Neural-network predictions (not simulated directly):

Calculations on ZnAg2Pt5 in I4/mmm with ML-r2SCAN meta-GGA yield a ν of 0.368. With ML-r2SCAN+rVV10, we obtain for CePbLi2Se4 in P2/m a ν of 0.271. Calculations on CoY3Si2 in Pnma with ML-r2SCAN meta-GGA yield a ν of 0.247. Calculations on CoNi2Pt5 in I4/mmm with ML-r2SCAN meta-GGA yield a ν of 0.320. With ML-r2SCAN meta-GGA, we obtain for Ga2Ni9Hf in P4/mmm a ν of 0.303. With ML-r2SCAN meta-GGA, we obtain for Hg4Cd6C5 in Pmma a ν of 0.349. Calculations on CoFe3Si4 in P3 with ML-r2SCAN meta-GGA yield a ν of 0.251. Calculations on AuLa6Te5 in C2/m with ML-r2SCAN+rVV10 yield a ν of 0.295. Calculations on Pd2CaSi2 in P4/nmm with ML-r2SCAN meta-GGA yield a ν of 0.356. Calculations on Sn2AuBaSi in I4mm with ML-r2SCAN meta-GGA yield a ν of 0.282. Calculations on GaAl3Sc12Sb2 in R3m with ML-r2SCAN meta-GGA yield a ν of 0.262. Calculations on Ta3Pd4MgSr2 in P-1 with ML-r2SCAN meta-GGA yield a ν of 0.348. With ML-r2SCAN meta-GGA, we obtain for AlOs2Ir2 in P63/mmc a ν of 0.286. With ML-r2SCAN meta-GGA, we obtain for Au3TeSe4 in C2/m a ν of 0.338. With ML-r2SCAN+rVV10, we obtain for BiYLi2S4 in P2/m a ν of 0.255. With ML-r2SCAN meta-GGA, we obtain for Sc10N9 in C2/c a ν of 0.190.